| Compound | Symmetry | Theory | Remark | Predicted a_V (lowest direct gap) [eV] |
|---|---|---|---|---|
| Cu₂HgSnSeTe₃ | Cm | ML-r²SCAN | - | -1.70 |
| MgP | Pbca | ML-r²SCAN | - | -0.60 |
| NaI | P63mc | ML-r2SCAN+rVV10 | - | -1.76 |
| RbSbF4 | I4/mcm | ML-r²SCAN | - | 0.12 |
| Nd3CuPSe7 | P63 | ML-r2SCAN+rVV10 | 4f levels left out | 0.90 |
| Al₆H₈LuN₂O₈S₂ | P1̄ | ML-r2SCAN+rVV10 | - | -3.14 |
| Sr24Bi7As4PS4 | P-1 | ML-r2SCAN+rVV10 | - | -1.01 |
| MgGe₃Te₄ | R3m | ML-r2SCAN+rVV10 | - | 2.08 |
| Yb(ClO₃)₃ | P2₁/c | ML-r2SCAN+rVV10 | - | -0.82 |
| Sr₄La₂Cu₂O₉ | P4̄n2 | ML-r²SCAN | - | -0.32 |
| LiYS₂ | P6₃/mmc | ML-r2SCAN+rVV10 | - | 2.04 |
| Ba₄Pr₂Cu₂O₉ | P1̄ | ML-r²SCAN | 4f levels left out | -0.05 |